Rough figures, taken from calculations and perturbed at random

With approximate HSE06, we obtain for C_int(-2) in BAs (zinc-blende) a migration barrier (at least along [0 0 1]) of 0.99 eV. Calculations on As_int in charge state +3 in rutile SnO2 with approximate HSE06 (remark: r2SCAN's barrier changed by -0.36 eV from the smaller supercell to the larger, so it may not be converged in the cell's size) yield a migration barrier (in all three dimensions) of 1.56 eV. Calculations on Cl_O + V_O complex [+1] in GeO2 [P42/mnm] (rutile) with approximate HSE06 yield a diffusion barrier (in all three dimensions) of 4.19 eV. With approximate r2SCAN, we obtain for substitutional F on the O sublattice diffusing with a O vacancy in the +3 charge state in Al2O3 (θ-phase) (remark: The guest and the vacancy have formal charges of one sign, so they may repel, and be kept together only by the definition) a long-range migration barrier (along [0 1 0]) of 1.33 eV.